Calculated results with some random noise added

| compound | symmetry | system | functional | remark | result |
|---|---|---|---|---|---|
| monoclinic zirconia | #14 | interstitial Pt (Pt_i) diffusion, doubly positive | approximate r²SCAN | - | Em along [1 0 1] 3.98 eV |
| baddeleyite-type hafnium oxide | - | Al-Mg pair (Al_Hf–Mg_Hf) | approximate HSE06 | the host may rearrange around Al_Hf–Mg_Hf(-1) | transition level ε(-3/-1) measured down from the CBM 3.66 eV |
| α-Al2O3 | R-3c | Ga on Al's site next to Ga on Al's site | approximate HSE06 | - | transition level ε(0/+1) measured from the VBM 0.32 eV |
| Si (silicon) | - | Au-B pair (Au_Si–B_Si) | approximate HSE06 | - | pair binding energy for p-type limit, EF = Ev (positive means attraction) 0.25 eV |
| beta-Ga2O3 | C2/m | Be on Ga's site next to In on Ga's site | approximate HSE06 | - | pair binding energy for neutral pair from neutral constituents (positive means attraction) 0.18 eV |
| 4H-silicon carbide | - | B-Ga pair (B_Si–Ga_Si) | approximate HSE06 | - | pair binding energy for B_Si^0 + Ga_Si^-1 → (B_Si–Ga_Si)^-1 (positive means attraction) 0.3 eV |
| GaN (gallium nitride) | - | C-vacancy pair (C_Ga–Vac_N) | approximate HSE06 | C_Ga–v_N can rearrange into a lower defect | transition level ε(+1/+2) measured from the VBM 1.88 eV |